# ML estimates for possibly hypothetical materials

We ran ML-HSE06 + spin-orbit coupling on the interface of Hg0.5625Zn0.4375S0.5Se0.5 with In0.25Al0.25Ga0.5As0.0625P0.9375, strained to GaAs (001) (remark: this method failed a lab check) and found that its CBM of the second layer relative to the first layer is 1.12 eV.

When the interface of Hg0.6875Cd0.3125Te with Cd0.8125Mg0.1875Te, strained to CdS (001) is calculated with ML-HSE06 + spin-orbit coupling (remark: this method failed a lab check), the CBM of the second layer relative to the first layer is 0.77 eV.

We ran ML-HSE06 + spin-orbit coupling on the interface of InAs0.5625P0.4375 with Cd0.25Mg0.75S0.6875Te0.3125, strained to GaSb (001) (remark: this method failed a lab check) and found that its CBM of the second layer relative to the first layer is 1.00 eV.

We ran ML-HSE06 + spin-orbit coupling on Al0.75Ga0.25As0.25Sb0.75/In0.3125Ga0.6875P on Cd0.5625Mg0.4375S(001) (remark: this method failed a lab check) and found that its CBM of the second layer relative to the first layer is -0.12 eV.

We ran ML-HSE06 + spin-orbit coupling on the interface of Si0.875Ge0.125 with Ge, strained to Ge (110) (remark: this method failed a lab check) and found that its CBM of the second layer relative to the first layer is 0.39 eV.

We ran ML-HSE06 + spin-orbit coupling on In0.75Ga0.25As0.4375P0.5625/GaAs0.5Sb0.5 on In0.9375Ga0.0625P(110) (remark: this method failed a lab check) and found that its CBM of the second layer relative to the first layer is 0.33 eV.

We ran ML-HSE06 + spin-orbit coupling on the interface of Al0.9375Ga0.0625As with Al0.75Ga0.25As0.9375Sb0.0625, strained to GaAs (001) (remark: this method failed a lab check) and found that its CBM of the second layer relative to the first layer is 0.08 eV.

When In0.4375Al0.5625As/In0.4375Ga0.5625As0.5625P0.4375 on InP(001) is calculated with ML-HSE06 + spin-orbit coupling (remark: this method failed a lab check), the CBM of the second layer relative to the first layer is -0.37 eV.

When the interface of In0.0625Al0.4375Ga0.5N with In0.1875Al0.6875Ga0.125N, strained to GaN (0001) is calculated with ML-HSE06 + spin-orbit coupling (remark: this method failed a lab check), the CBM of the second layer relative to the first layer is -0.07 eV.

We ran ML-HSE06 + spin-orbit coupling on Al0.1875Ga0.8125P/Si0.78125Ge0.21875 on GaAs0.6875Sb0.3125(001) (remark: this method failed a lab check) and found that its CBM of the second layer relative to the first layer is -0.43 eV.

We ran ML-HSE06 + spin-orbit coupling on the interface of GaAs0.125P0.875 with In0.1875Al0.8125P, strained to GaAs (001) (remark: this method failed a lab check) and found that its CBM of the second layer relative to the first layer is -0.22 eV.

We ran ML-HSE06 + spin-orbit coupling on the interface of Hg0.5625Zn0.4375S with In0.125Al0.125Ga0.75As0.9375Sb0.0625, strained to ZnSe (001) (remark: this method failed a lab check) and found that its CBM of the second layer relative to the first layer is 0.80 eV.